Machine-learning estimates, not calculations

wurtzite GaN, I(N) diffusing via V(N), q = +3 | surrogate r2SCAN | activation energy for migration: 4.05 eV
rhombohedral LiTaO3, interstitial Zr atoms, q = +2 | ML-r2SCAN | migration enthalpy: 2.27 eV
zinc-blende BAs, Ge in interstitial configuration [0] | ML-HSE06 | migration barrier: 1.55 eV
rock-salt TaC, Au_Ta with a neighbouring V_Ta | estimated r2SCAN | migration barrier: 4.37 eV